Properties predicted by machine learning for materials that may not exist.

formula  functional  remark  electron barrier from the first layer into the second [eV]
GaSb0.4375As0.5625/Al0.8125In0.1875As heterojunction on a (001) GaAs0.375Sb0.625 substrate  ML-HSE06 with spin–orbit coupling  this method failed a lab check  0.37